Estimated by a model fitted to DFT

## monoclinic HfO2 in P21/c, one K atom in place of a host Hf atom adjacent to the In-on-Hf substitution
ML-predicted HSE06 results
remark: shallow levels aren't counted
thermodynamic charge transition level (0/-1) from the valence band: 1.15 eV

## α-quartz SiO2, nearest-neighbour configuration of B on the Si sublattice and an extra C atom between lattice sites
ML-predicted HSE06 results
remark: shallow levels aren't counted
transition level above valence band (0/-1): 5.36 eV